Predictions of a model fitted to DFT for materials that may not exist:

ML-r2SCAN+rVV10 with HSE06 band edges run on Mg2NF (001) (I41/amd)/AgAlTe2 (103) (I-42d) heterojunction finished: VBO (film relative to the substrate) = -0.8 eV